Estimated by a model fitted to DFT

Crystal & Method & Remark & W$_{sep}$ [J m-2] \\
\hline
Im-3m Nb (110) on top of Fm-3m Ir (111) & surrogate r²SCAN+rVV10 & - & 5.89 \\
Zn (0001) coating on valentinite-type Sb$_{2}$O$_{3}$ (100) & surrogate r²SCAN+rVV10 & this method failed a lab check: a work of adhesion's change between two substrates & 0.19 \\
Y(0001) on ZrN(110) (rock salt structure) & surrogate r²SCAN+rVV10 & this method has passed no lab check, and failed one on pairs that react & 3.47 \\
P6$_{3}$/mmc Nb$_{2}$AlC (0001) on top of P6/mmm NbAu$_{2}$ (10-11) & surrogate r²SCAN+rVV10 & - & 4.7 \\
Pnma TiSi (210) on top of Fm-3m TaC (100) & surrogate r²SCAN+rVV10 & - & 1.87 \\
P6$_{3}$/m Nb$_{3}$Te$_{4}$ (10-10) on top of I4/m Nb$_{5}$Te$_{4}$ (110) & surrogate r²SCAN+rVV10 & - & 0.81 \\
R-3c LaAlO$_{3}$ (11-20) on top of Pm-3m RbCaF$_{3}$ (110) & surrogate r²SCAN+rVV10 & - & 1.31 \\
Fm-3m InTe(100) on P21/m HfTe3(001) & surrogate r²SCAN+rVV10 & - & 0.41 \\
Au(001) on HfO2(210) (polar orthorhombic hafnia structure) & surrogate r²SCAN+rVV10 & this method failed a lab check: a work of adhesion's change between two substrates & 0.96 \\
P-6m2 MoC (10-10) on top of P6$_{3}$mc MoN (10-11) & surrogate r²SCAN+rVV10 & - & 4.18 \\
C2/m AlNbO$_{4}$ (20-1) on top of I4/mmm SnF$_{4}$ (001) & surrogate r²SCAN+rVV10 & - & 0.22 \\
Ca(001) on B-ended MgB2(10−14) (aluminium diboride structure) & surrogate r²SCAN+rVV10 & this method has passed no lab check, and failed one on pairs that react & 1.92 \\
Pnnm Pd$_{2}$B (110) on top of R-3m CuInO$_{2}$ (11-20) & surrogate r²SCAN+rVV10 & this method failed a lab check: work of separation & 1.62 \\
Fm-3m Rh (111) on top of P-3m1 Zr$_{5}$Te$_{6}$ (10-10) & surrogate r²SCAN+rVV10 & - & 2.92 \\
I4/mmm Mn2Au(001) on I41md NbAs(101) & surrogate r²SCAN+rVV10 & - & 3.13 \\
P6$_{3}$/mmc Tm (0001) on top of I4/mcm Zr$_{2}$Ni (101) & surrogate r²SCAN+rVV10 & - & 2.89 \\